# Output of a DFT surrogate for known or invented materials

We ran ML-DFT (r2SCAN) on crystalline W3Nb on amorphous SiO2 (remark: a learned potential made the glass) and found that its unrelaxed work of separation is 2.1 J/m².
When lanthanum in nickel at 550 K is calculated with ML-DFT (r2SCAN), the free energy of segregation to grain boundaries is -2.2 eV.
We ran ML-DFT (r2SCAN) on Hf3Si5 in Fdd2 and found that its bulk modulus is 141 GPa.
We ran ML-DFT (r2SCAN) on Li7Ca6Pa2In3S18 in Cm and found that its electron effective mass is 3 electron masses.
We ran ML-r²SCAN+rVV10 with HSE06 band edges on cubic RbF(100)/cubic AlP(100) and found that its valence offset (film less substrate) is -4.7 eV.
When Ca3RhSi3 in Cmcm is calculated with ML-DFT (r2SCAN), the phonon-limited resistivity at 300 K is 57 μΩ cm.
When ZrSb2 in C2/m is calculated with ML-DFT (r2SCAN), the bulk modulus is 81 GPa.
When the (001) surface of MnCoNi2 in P4/mmm is calculated with ML-DFT (r2SCAN), the work function is 4.2 eV.